Estimated by a model fitted to DFT

| formula | theory | remark | work of separation [J/m²] |
|---|---|---|---|
| CuRhO₂ (101̄1)/ScN (100) interface | estimated r2SCAN+rVV10 | - | 1.77 |
| Cu (001) on YF₃ (111) (β-YF3 structure) | estimated r2SCAN+rVV10 | this method failed a lab check: a work of adhesion's change between two substrates | 0.6 |
| Pt₆Si₅ (001)/Mo₃Te₄ (101̄1) interface | estimated r2SCAN+rVV10 | - | 1.27 |
| YIr₂ (111)/Sn (101) interface | estimated r2SCAN+rVV10 | - | 3.11 |
| ThN (111)/RbDyO₂ (101̄4) interface | estimated r2SCAN+rVV10 | this method failed a lab check: work of separation | 1.63 |
| Al (100)/Ba₃V₂O₈ (011̄5) interface | estimated r2SCAN+rVV10 | this method failed a lab check: work of separation | 0.9 |
| Fd-3m LaRh2(100) on F-43m AlSb(100) | estimated r2SCAN+rVV10 | this method failed a lab check: work of separation | 2.72 |
| PdSb₂ (110)/Na₂O (110) interface | estimated r2SCAN+rVV10 | this method failed a lab check: work of separation | 0.97 |
| ZrC (100)/ScRh₃ (111) interface | estimated r2SCAN+rVV10 | - | 2.95 |
| Ag (001) on S-ended Ti₂SC (0001) (211 MAX structure) | estimated r2SCAN+rVV10 | this method has passed no lab check, and failed one on pairs that react | 1.63 |
| Pm-3m LaZn(110) on Immm Ti3B4(001) | estimated r2SCAN+rVV10 | - | 2.52 |
| Pm-3m Sc3InN(110) on Cmcm ScGe(111) | estimated r2SCAN+rVV10 | - | 1.88 |
| P-3m1 ZrS2(0001) on F-43m GaSb(100) | estimated r2SCAN+rVV10 | - | 0.37 |
| Cmcm ZrGe2(010) on P41212 MgAs4(100) | estimated r2SCAN+rVV10 | this method failed a lab check: work of separation | 1.57 |
| P-4m2 HgCdTe2(112) [zincblende (110)] on Cmcm Ta3N5(001) | estimated r2SCAN+rVV10 | - | 0.54 |
| Cu (111) on CoSi (001) (FeSi structure) | estimated r2SCAN+rVV10 | this method has passed no lab check, and failed one on pairs that react | 3.27 |